Surrogate-model predictions

ML-hybrid DFT (HSE06) predicts that a phosphorus-on-aluminum substitution complexed with a fluorine interstitial defect in theta-aluminum oxide (C2/m) has a binding energy (P_Al⁻² + Fᵢ⁻¹ → (P_Al–Fᵢ)⁻³, positive if bound) of -0.44 eV.